Neural-network predictions for known or invented materials (not simulated directly).

Formula & Space group & Method & Real relative permittivity (n² − k²) at 633 nm \\
\hline
La2Ir3Pb2B4 & P4/nmm & ML-r2SCAN & 6.1 \\
tetragonal TiAu2Zn & #139 & ML-r2SCAN & 2.6 \\
orthorhombic Y2VPO & #44 & ML-r2SCAN & 5.6 \\
tetragonal HfScSn & #139 & ML-r2SCAN & 2.4 \\
tetragonal Ti2HfGe2 & #127 & ML-r2SCAN & 4.4 \\
hexagonal SrAu4As3 & #174 & ML-r2SCAN & 3.8 \\
La5NiSnIr2Au2 & Cmc21 & ML-r2SCAN & -0.7 \\
hexagonal Ti4AuSnC2 & #187 & ML-r2SCAN & 2.0 \\
hexagonal Sc3Ga2Fe3 & #189 & ML-r2SCAN & -2.2 \\
Mg4Ag2In5 & P2/m & ML-r2SCAN & -31.3 \\
orthorhombic La2ZrRu3 & #65 & ML-r2SCAN & 2.0 \\
L12 HfIr3 & - & ML-r2SCAN & 0.9 \\
orthorhombic Pd4Zn8Bi & #25 & ML-r2SCAN & -10.6 \\
orthorhombic Y4Sc5Zn2C3N2 & #65 & ML-r2SCAN & 5.9 \\
tetragonal Na2SrLaF8 & #119 & ML-r2SCAN & 1.3 \\
orthorhombic LaY3In4 & #51 & ML-r2SCAN & -2.6 \\
tetragonal BaIn4Pd5 & #123 & ML-r2SCAN & -7.8 \\
orthorhombic MgScTh2N4 & #74 & ML-r2SCAN & 3.7 \\
tetragonal Ba2C & #123 & ML-r2SCAN & -1.8 \\
Mg6Ru5Cu & Cmmm & ML-r2SCAN & -7.4 \\
triclinic Ti2W2Pd & #1 & ML-r2SCAN & -1.5 \\
monoclinic ScCuPt11 & #12 & ML-r2SCAN & -15.3 \\
orthorhombic Hf3Ti3FeRu & #23 & ML-r2SCAN & 3.3 \\
orthorhombic BaRaScZnIn12 & #25 & ML-r2SCAN & -15.9 \\